Approximate values from a learned model for known or invented materials (not simulated directly)

ML-r2SCAN+rVV10 gives Au3CsSe2 (P-3m1) (remark: without LO-TO splitting) a top optical phonon of 242 cm⁻¹. ML-DFT (r2SCAN) predicts that the beta-lithium beryllium silicate (010) surface (from the bulk band edges) has an ionization potential of 7.10 eV. ML-DFT (r2SCAN) predicts that RhSn2ZnCa (Immm) has a plasma frequency of 4.22 eV. ML-r2SCAN+rVV10 with HSE06 band edges gives monoclinic Cu2SnS3(010)/cubic TiNiSn(110), lattice match 2 a valence offset (film less substrate) of -0.08 eV. ML-r2SCAN with HSE06 band edges predicts that interstitial Cu in CsDyO2 (R-3m) (in the growth that favours it most) (remark: further charges may be stable) has a formation energy with Fermi level in mid gap of 2.77 eV. ML-DD-RSH-CAM predicts that La on Tm's site in RbTmO2 (R-3m) (remark: further charges may be stable; 4f levels left out) has a transition level above valence band (+1/0) of 1.67 eV. ML-DFT (r2SCAN) gives the (010) surface of MgRh2 (Fddd) a surface energy of 1.81 J/m². ML-r2SCAN and r2SCAN+rVV10 predicts that Cs4Si2Te4Se2S3 (Cc) has a static permittivity of 8.0. an ML model of a dielectric-dependent hybrid with spin–orbit coupling predicts that the junction between BaxSr1−xTiO3 (x = 0.5) and Sr0.5Ca0.5Sn0.25Ti0.75O3, pseudomorphic on NdScO3(001) (remark: this method failed a lab check) has a hole barrier from the first layer into the second of 0.41 eV. ML-r2SCAN+rVV10 gives a film of Nb(110) on C54-type TiSi2(001) (remark: this method failed a lab check) a work of separation of 4.31 J/m². ML-r2SCAN+rVV10 with HSE06 band edges gives Au(111) on BaSO4(100) (baryte structure) an electron barrier of 4.07 eV. ML-r2SCAN+rVV10 predicts that the Cd3B9Sb3Mo2P16 (110) surface (P4/mmm) has a work function of 4.78 eV.